Note: every value here is a machine-learned estimate of the named method's result; none was calculated or measured. Some random noise has been added.

In the ML-estimated r²SCAN+rVV10 description of Nb2O5(110) covered first with 5.4e14 atoms/cm² of O and then with Ir(111) (remark: this method failed a lab check: a work of adhesion's change between two substrates), the work of separation is 0.5 J/m2.
This section concerns an extra S atom between lattice sites at the junction of HfNi2Si2 (relaxed from COD 1539240) and Si(100) (remark: an idealized interface), whose best-site segregation energy (interface minus semiconductor interior) in ML-estimated r²SCAN is -2.45 eV.
The ML-estimated HSE06 data give the vacancy-dopant cluster binding energy (amount by which the neutral cluster lies below all its isolated neutral parts) for a vacancy with three Sb and one Se on neighbouring lattice sites in silicon as about 7.4 eV.
Within ML-estimated HSE06, the overall binding energy for the NGaV cluster in diamond cubic Si (Fd-3m) (remark: all defects neutral) comes to 3.4 eV.
As for 1L MoS2 with a single S vacancy sitting right next to the Si-on-S substitution, the pairing energy (isolated neutral defects minus neutral pair, positive if bound) with ML-estimated HSE06 comes out at about 1.8 eV.
We report the ML-estimated r²SCAN film-substrate work of separation (including relaxation, with the impurity remaining on the surface where it is more stable) for the Sn(100)/LaOBr(001) interface after the addition of Zr at 8.7 atoms per nm² (remark: not checked against measurements) as about 0.3 J/m2.
This section concerns B on the Ge site neighboring a Ta interstitial defect in zinc-blende SiGe (F$\bar{4}$3m, an ordered alloy), whose binding energy (positive means attraction) for neutral pair from neutral constituents in ML-estimated HSE06 is 1.3 eV.
Note on one Fe atom in an interstitial position at the interface between VN and Si(100) (remark: an idealized interface): interface segregation energy (lowest-energy interface site minus semiconductor bulk site) with ML-estimated r²SCAN is -1.03 eV.
If you need the association energy (neutral pair from neutral constituents, positive if bound) for Sb on Zn's site next to interstitial O in wurtzite ZnO (P63mc), ML-estimated HSE06 gives 3.0 eV.
ML-estimated HSE06 puts the binding energy of the complex (isolated defects minus complex) for neutral pair from neutral constituents for the C-Hf pair (C<sub>i</sub>–Hf<sub>Ge</sub>) in zinc-blende Si<sub>0.5</sub>Ge<sub>0.5</sub> (ordered arrangement of the alloy atoms) at 2.4 eV.
ML-estimated HSE06 binding energy (positive if they attract) (between neutral defects) for Re_Zn–Mn_i in cubic zinc telluride: 3.2 eV.
Within ML-estimated r²SCAN, the interface segregation energy for a single Te atom replacing Si at the buried interface of V2B3 (relaxed from COD 1510956)-covered Si(100) (remark: an idealized interface) comes to -1.84 eV.
Entry for substitutional Se on the Si site located at the Si(111)/Yb (fcc) boundary (remark: an idealized interface): ML-estimated r²SCAN bulk-to-interface transfer energy (dopant energy at the best interface site minus that in the semiconductor) = -1.5 eV.
